Estimated by a model fitted to DFT

Q: What does estimated HSE06 give for a single Y atom replacing Hf and Li occupying one Hf site side by side in ferroelectric orthorhombic HfO2 (remark: shallow levels aren't counted)?
A: The 0/-1 ionization level above the VBM is 1.08 eV.

Q: What does ML-HSE06 give for a nearest-neighbor pair of a Zr atom occupying a Be site and Li substituting for Be in wurtzite BeO (remark: shallow levels aren't counted)?
A: The ε(0/-1) − E_V is 6.85 eV.

Q: What does surrogate HSE06 give for a complex of Al on the Hf sublattice and the Si-on-Hf substitution at nearest-neighbour separation in HfSiO4 (I41/amd) (remark: shallow levels aren't counted)?
A: The thermodynamic -1/-2 level above the valence band is 5.48 eV.

Task: estimate the ML-HSE06 result for P on Zn's site next to interstitial N in B4 ZnO (remark: shallow levels aren't counted).
Answer: ε(+2/0) − E_V 2.18 eV

Task: estimate the estimated HSE06 result for the nearest-neighbour configuration of C substituting for Si and As on the O sublattice in α-quartz SiO2 (P3221) (remark: shallow levels aren't counted).
Answer: +2/+1 level, VBM-referenced 1.43 eV

Q: What does ML-predicted HSE06 give for F on N's site next to a vacancy of B in BN (F-43m) (remark: shallow levels aren't counted)?
A: The transition level above valence band (-1/-2) is 3.98 eV.

Task: estimate the ML-HSE06 result for S on O's site next to interstitial vanadium (V, which isn't a vacancy) in β-Ga2O3 (C2/m) (remark: shallow levels aren't counted).
Answer: ε(+/0) − Ev 3.9 eV

Q: What does ML-predicted HSE06 give for one Ga atom in place of a host O atom and the Zr_Al substitutional defect on neighbouring sites in sapphire (Al2O3) (remark: shallow levels aren't counted)?
A: The transition level above valence band (+2/+1) is 3.01 eV.

Task: estimate the ML-estimated HSE06 result for a complex of As at a site normally held by O and the Be interstitial at nearest-neighbour separation in antiferrodistortive SrTiO3 (remark: shallow levels aren't counted).
Answer: energy of the +8/+7 transition above the valence band top 0.33 eV

Task: estimate the estimated HSE06 result for Sr substituting for Mg and Se occupying one O site on neighbouring sites in rock-salt MgO (remark: shallow levels aren't counted).
Answer: transition level above valence band (+3/+2) 0.3 eV

Task: estimate the ML-estimated HSE06 result for an interstitial Fe atom paired with the O interstitial at nearest-neighbour distance in monoclinic ZrO2 (remark: shallow levels aren't counted).
Answer: ε(+1/0) above the valence band maximum 2.16 eV

Task: estimate the ML-estimated HSE06 result for Y on Ca's site next to interstitial Ni in fluorite CaF2 (remark: shallow levels aren't counted).
Answer: transition level for +1/0 relative to the VBM 8.01 eV

Task: estimate the ML-HSE06 result for Ag on Ga's site next to interstitial Li in zinc-blende GaAs (F-43m) (remark: shallow levels aren't counted).
Answer: ε(0/-1) referenced to the valence band edge 0.23 eV

Task: estimate the ML-estimated HSE06 result for the O_Zr-K_i complex in Hf0.5Zr0.5O2 in hafnia's polar orthorhombic form, with Hf and Zr in alternate (001) planes (remark: shallow levels aren't counted).
Answer: location of ε(-4/-5) above the valence band edge 5.42 eV

Q: What does ML-estimated HSE06 give for Br on Si's site next to P on Si's site in diamond cubic Si (remark: shallow levels aren't counted)?
A: The +2/+1 charge-state transition energy above the VBM is 0.51 eV.

Q: What does estimated HSE06 give for the Si_La-Sn_La complex in A-La2O3 (remark: shallow levels aren't counted)?
A: The transition level above valence band (+2/0) is 3.51 eV.

Q: What does ML-HSE06 give for Sb on Ti's site next to interstitial Ni in rutile TiO2 (remark: shallow levels aren't counted)?
A: The location of ε(+2/+1) above the valence band edge is 2.67 eV.

Task: estimate the ML-estimated HSE06 result for a single P atom replacing C adjacent to interstitial Na in C (Fd-3m) (remark: shallow levels aren't counted).
Answer: (0/-1) level measured from the valence band maximum 4.95 eV

Q: What does ML-predicted HSE06 give for the F-on-O substitution as a nearest neighbour of a single Ca atom replacing Sn in rutile SnO2 (remark: shallow levels aren't counted)?
A: The transition level for +1/0 relative to the VBM is 0.58 eV.

Q: What does estimated HSE06 give for Te substituting for N next to a single Cu atom replacing Si in orthorhombic Si2N2O (remark: shallow levels aren't counted)?
A: The transition level for 0/-1 relative to the VBM is 2.4 eV.

Task: estimate the surrogate HSE06 result for the Be_Si-P_Si pair in 3C-SiC (F-43m) (remark: shallow levels aren't counted).
Answer: ε(0/-1) referenced to the valence band edge 0.82 eV

Task: estimate the ML-predicted HSE06 result for the In_Sc-Ni_i pair in cubic Sc2O3 (remark: shallow levels aren't counted).
Answer: E(+3/+2) − E_VBM 0.75 eV

Task: estimate the ML-estimated HSE06 result for gallium-site magnesium adjacent to vanadium at an interstitial site in GaN (remark: shallow levels aren't counted).
Answer: (0/+1) CTL above the VBM 2.61 eV

Task: estimate the estimated HSE06 result for Ga occupying one N site as a nearest neighbour of Sn at a site normally held by Si in β-Si3N4 (remark: shallow levels aren't counted).
Answer: E(+4/+2) − E_VBM 0.14 eV